Estimates, from a fitted model

# ML-estimated lattice thermal conductivity [W/mK]; ML-estimated bulk modulus [GPa]
LuMgSn = 4.28, 62
CoInSn = 2.42, 102
K3Ga2As3 [P21/m] = 1.26, 26.3
Ni1.68Fe1.3034Os0.0266P0.99 = 3.58, 187
La0.17Co4Bi0.1Sb11.54 = 5.3, 95
BeSiP₂ = 86, 105
SnBi₂Se₄ = 0.67, 42.6
Cu₀.₀₁Tm₁.₉₂Yb₀.₀₈S₃ = 2.65, 77